Task: estimate the ML-r2SCAN result for Cu$_4$AuBi (F$\bar{4}$3m).
Answer: ρ·λ 15.1 ×10⁻¹⁶ Ω m²

Task: estimate the ML-r2SCAN result for Rb2GeTeO6 (R3) (at 300 K).
Answer: v$_{median}$ of heat-carrying phonons 2.79 km s⁻¹

Task: estimate the ML-r2SCAN with spin–orbit coupling result for C9H7BrN2O (P21/c).
Answer: k-linear conduction-band spin-splitting coefficient 0.0000 eV Å

Task: estimate the ML-r2SCAN result for the neutral terbium vacancy (V$_\text{Tb}$) in TbRhIn$_5$ (P4/mmm) (Tb-rich).
Answer: energy of formation with atoms fixed at their unrelaxed positions 2.67 eV

Task: estimate the ML-r2SCAN result for MgAlF5 (C2/c).
Answer: energy separation between the two highest valence bands 0.044 eV

Task: estimate the ML-r2SCAN with HSE06 band edges result for a substitutional samarium impurity at the copper site in orthorhombic Cu₂MgSiS₄ (Pmn2₁, orthorhombic) (in the growth that favours it most) (remark: further charges may be stable).
Answer: E$_f$(q = +1, E$_F$ = E$_{VBM}$) 2.60 eV

Q: What does ML-r2SCAN give for V5Fe3Ge2Te5 (F-43m)?
A: The stiffness coefficient c$_{44}$ is 43.9 GPa.

Task: estimate the ML-r2SCAN result for Sc2Cr2C3 (C2/m).
Answer: abs((N_↑ − N_↓)/(N_↑ + N_↓)) at E$_F$ 0.4 %

Task: estimate the ML-r2SCAN result for CaPd6Bi (P4/mmm).
Answer: K/G 3.01

Task: estimate the ML-r2SCAN result for calcium scandium oxide (CaSc$_2$O$_4$) (Fd$\bar{3}$m).
Answer: predicted dE_g^dir/d ln V -1.70 eV

Task: estimate the ML-r2SCAN with spin–orbit coupling result for Sr$_2$AsF (R$\bar{3}$m).
Answer: conduction-band spin splitting 0.0 meV

Task: estimate the ML-r2SCAN shifted to the HSE06 gap result for NaInF$_4$ (I4$_1$/a).
Answer: long-wavelength index of refraction 1.484

Task: estimate the ML-r2SCAN result for Mo$_5$AuGe$_2$ (I4/mcm).
Answer: resistivity–mean free path product along the worst axis 15.7 ×10⁻¹⁶ Ω m²

Q: What does ML-r2SCAN+U give for Mn$_2$TlF$_8$ (I$\bar{4}$2m)?
A: The saturation magnetic polarisation J$_s$ is 0.601 T.

Q: What does ML-r2SCAN shifted to the HSE06 gap give for dibarium stannate (Ba$_2$SnO$_4$) (P4$_1$22)?
A: The predicted optical absorption onset relative to E$_g$ is 0.331 eV.

Task: estimate the ML-r2SCAN shifted to the HSE06 gap result for BaLa$_2$ZrN$_4$ (Cmcm).
Answer: direct absorption edge (α = 1 μm⁻¹) 2.21 eV

Task: estimate the ML-r2SCAN+U+rVV10 result for Ni(SO$_4$)$_2$ (C2/m).
Answer: energy offset ΔE to the next same-spin valence band 0.036 eV

Q: What does ML-r2SCAN give for Nd$_6$Pa$_6$InSi$_4$ (C222)?
A: The CIE L* is 79.0.

Task: estimate the ML-r2SCAN result for the Ru$_2$TaIn (1 0 0) surface (Fm$\bar{3}$m).
Answer: average surface stress (f$_{xx}$ + f$_{yy}$)/2 (positive in tension) 2.79 N/m

Task: estimate the ML-r2SCAN result for BaCa$_2$In$_5$Ga$_3$Sn (P$\bar{6}$m2).
Answer: resistivity–mean free path product along the worst axis 27.7 ×10⁻¹⁶ Ω m²

Task: estimate the ML-r2SCAN shifted to the HSE06 gap result for Al$_3$Bi$_4$B$_9$O$_{24}$ (P2$_1$2$_1$2$_1$).
Answer: RI at 589 nm (along c) 1.89

Task: estimate the ML-r2SCAN shifted to the HSE06 gap with spin–orbit coupling result for CsRbCa$_2$Bi$_2$ (P4mm).
Answer: RI at 589 nm (along c) 3.38

Q: What does ML-r2SCAN give for BeRuF6 (R-3)?
A: The phonon contribution to the Helmholtz free energy (T = 50 K) is 67.4 meV atom⁻¹.

Q: What does ML-HSE06 give for Sr$_2$CrNO$_6$ (Pnma)?
A: The optical index n is 1.87.

Q: What does ML-r2SCAN+U give for Rb$_2$LiUCl$_6$ (Fm$\bar{3}$m)?
A: The Poisson ratio is 0.285.

Task: estimate the ML-r2SCAN result for Fe$_3$InO (Imma).
Answer: lowest bare plasma energy over all polarisations 2.64 eV

Task: estimate the ML-r2SCAN with HSE06's shift result for amorphous Zn64Hf36 oxide (remark: a learned potential made the glass; this method failed a lab check).
Answer: n(633 nm) 2.024

Task: estimate the ML-HSE06 result for substitutional nitrogen on the selenium site (N$_\text{Se}$) in PtSnSe (Pca2$_1$) (remark: further charges may be stable).
Answer: (0/-) level's depth below the conduction band minimum 0.24 eV

Q: What does ML-r2SCAN give for rhombohedral YRhF₆ (R3̄, rhombohedral) (at 300 K)?
A: The median heat-carrier MFP is 12.9 nm.

Q: What does ML-r2SCAN+U shifted to the HSE06 gap give for NiCuF4 (P-1)?
A: The birefringence Δn at 589 nm is 0.076.

Q: What does ML-r2SCAN give for Nb$_{12}$PdGa$_3$ (Pmmm)?
A: The ρ·λ is 14.3 ×10⁻¹⁶ Ω m².

Q: What does ML-r2SCAN give for LaPt$_2$Zn$_4$ (P4$_2$/mnm)?
A: The wavelength of the dip in reflectivity is 460 nm.